# Estimates from a network trained on simulations (not calculations)

| Compound | Symmetry | Method | Debye temperature TD [K] |
|---|---|---|---|
| Rh2Sn13Ti2Ca14 | F-43m, no. 216 | ML-DFT (r2SCAN) | 249 |